## gallium vanadate (P2_1/c, no. 14)
ML-r2SCAN results
wavenumber ν̃ of the most intense IR line: 728 1/cm

## In2RuMoO6 (R3), at 300 K
ML-r²SCAN+U results
median phonon group velocity (heat-carrying modes): 2.94 km s⁻¹